# Predictions of a model fitted to DFT (not calculations)

ML-r²SCAN+rVV10 run on monolayer PtTe2 on Ru(10-10) finished: unrelaxed work of adhesion = 2.34 J/m^2
ML-r²SCAN+rVV10 run on 1L SnSe₂ supported on PtTe finished: unrelaxed work of adhesion = 0.31 J/m^2